A fitted model's guesses for materials that may not exist (not simulated directly)

SrₓPb₁₋ₓHfO₃ (x = 0.5)/KTaₓNb₁₋ₓO₃ (x = 0.5) interface grown on LaAlO₃(001) / an ML model of a dielectric-dependent hybrid with spin–orbit coupling (remark: this method failed a lab check) / valence band discontinuity ΔEv (positive if higher in Sr₀.₅Pb₀.₅HfO₃) 1.27 eV